Estimates, from a fitted model

Table. ML-estimated elastic constant c13 [GPa].
B$_{1.82}$Sb$_{0.15}$W | 170
Nb$_4$PbO$_{11}$ (niobium lead oxide) | 100
Te$_{0.9}$Se$_{0.1}$ | 24
MgBeH$_4$ (magnesium beryllium hydride) | 16
NaGaSe$_2$ (sodium gallium selenide) | 19
rhombohedral AlGa$_{0.5}$B$_{0.5}$F$_6$ (space group R-3, #148) | 26
SrDyFeCuSe$_5$ | 32
Nb0.9Ta0.1 | 140
CeRu₂In₂ | 90
H$_{0.04}$F$_{1.96}$ | 3.0
MnAs$_2$ (manganese arsenide) | 34
LiYbS$_2$ (lithium ytterbium sulfide) | 22
ScF2 | 57
In2Te1.24S1.76 | 14